Machine-learning estimates, not calculations

cubic YPt3(110) with an orthorhombic PtSi(101) overlayer; ML-predicted r²SCAN+rVV10; ideal work of separation (W_sep): 4.01 J m⁻²
hexagonal CdS(0001)B with a rhombohedral RbSmSe2(0001) overlayer; ML-predicted r²SCAN+rVV10; ideal work of separation (W_sep): 0.61 J m⁻²
orthorhombic MgSiN2(010) with a hexagonal Ta2AlC(0001) overlayer; ML-predicted r²SCAN+rVV10 (remark: this method failed a lab check: work of separation); ideal work of separation (W_sep): 2.97 J m⁻²
Im-3m Mo(100) on R-3m Bi2Te2Se(0001); ML-predicted r²SCAN+rVV10 (remark: this method failed a lab check: work of separation); ideal work of separation (W_sep): 2.17 J m⁻²
orthorhombic Ir2Si(010) with a hexagonal NiAs(10-10) overlayer; ML-predicted r²SCAN+rVV10; ideal work of separation (W_sep): 2.43 J m⁻²
monoclinic MoO2(10-1) with a cubic ScPt(110) overlayer; ML-predicted r²SCAN+rVV10; ideal work of separation (W_sep): 2.81 J m⁻²
cubic YPd3(111) with a cubic ScPd3(111) overlayer; ML-predicted r²SCAN+rVV10; ideal work of separation (W_sep): 3.72 J m⁻²
rhombohedral RbNdSe2(10-14) with a cubic BP(110) overlayer; ML-predicted r²SCAN+rVV10; ideal work of separation (W_sep): 0.58 J m⁻²